Formula, Space group, System, Theory, Remark, Result
TeO2-ZrO2-SrO glass (molar ratio 64:32:4), -, -, ML-r2SCAN with HSE06's shift, a learned potential made the glass; this method failed a lab check, predicted optical band gap Eg from the Tauc plot 3.77 eV
GeS2, "Ibam, #72", Cl_S center, "an ML model of the study of a defect (r2SCAN+rVV10, against HSE06's band edges)", further charges may be stable, "defect formation energy for a midgap Fermi level, minimized over the allowed atomic chemical potentials 1.26 eV"
Tl3USn2Se6, R3, -, ML-r2SCAN+rVV10, -, average electron effective mass 7.4 m₀
Si0.97Al0.03O0.21N1.18 glass, -, -, ML-r2SCAN+rVV10, a learned potential made the glass, mass density (ρ) 2.98 g/cm3
amorphous Al76Ge24 oxide, -, -, ML-r²SCAN, a learned potential made the glass, zero-frequency dielectric constant 8.9
CaCuBi, "F-43m, #216", -, "ML-r2SCAN, quasi-harmonic to first order", -, direction-averaged linear expansion coefficient αL(300 K) computed with the r2SCAN functional 18.1 ppm/K
Pnnm FeP2(010) on Fm-3m Ir(110), -, -, ML-r2SCAN+rVV10, this method failed a lab check, separation work 4.02 J/m²
AgMnHgSnTe4, "I-4, #82", (105) face, ML-r2SCAN+rVV10, -, surface energy γ 0.35 J/m²
Cs2Te2, "P-62m, #189", -, ML-r2SCAN+rVV10, -, effective hole mass 1.56 m₀
Yb2Cr5C5, "C2/c, #15", -, ML-r²SCAN, -, E_f -0.15 eV atom⁻¹
Te59Sb24Se17 glass, -, -, ML-r2SCAN with HSE06's shift, a learned potential made the glass; this method failed a lab check, predicted optical band gap Eg from the Tauc plot 0.61 eV
Mg2Sn3GeMo2O14, "Pm-3m, #221", -, ML-r2SCAN+U, -, effective hole mass 5.1 m₀
Mn3SeS2, "P3m1, #156", -, ML-DD-RSH-CAM with spin-orbit coupling, -, predicted energy band gap 3.27 eV
HfSc2Ti2ZnRh2, "P-6m2, #187", -, ML-r²SCAN, -, ħω_p 2.58 eV
"R-3m Sb2Te3(0001) on Pnma BaCu2S2(100), fit 3", -, -, ML-r2SCAN+rVV10 with HSE06 band edges, -, valence band offset (Sb2Te3 relative to BaCu2S2) 0.27 eV
"C15 ZrW2(110) on a fcc Au(100) substrate, fit 3", -, -, ML-r2SCAN+rVV10, this method failed a lab check, separation work 4.20 J/m²
Ba5SrMg2Si4O16, "P2/c, #13", (111) face, ML-r²SCAN, -, ionization energy 4.59 eV
R-3 CaSnO3(0001) on C2/m Lu2Si2O7(010), -, -, ML-r2SCAN+rVV10, this method failed a lab check, separation work 2.16 J/m²
Ti3PdHg, "Cmcm, #63", (130) face, ML-r²SCAN, -, surface energy γ 1.62 J/m²
LiBH4, P63mc, -, ML-r²SCAN, without LO-TO splitting, top zone-centre optical mode 2587 1/cm
LaZnPO, "P4/nmm, #129", "Mn_Zn center, under the most favorable growth conditions for the defect", ML-r2SCAN with HSE06 band edges, further charges may be stable, defect formation energy at mid-gap -0.08 eV
AgIn2Cl3, "Pnma, #62", (001) face, ML-r²SCAN, -, surface energy γ 0.14 J/m²
Al2Ge2RhO4F8, "P1, #1", "F_i diffusion, ion charge: 2, path: the easiest", ML-HSE06 on a learned potential's paths, -, barrier height for migration 0.57 eV
ordered Sr0.8Ca0.2Te, "I4/mmm, #139", -, ML-r2SCAN and r2SCAN+rVV10, -, static k value 10.6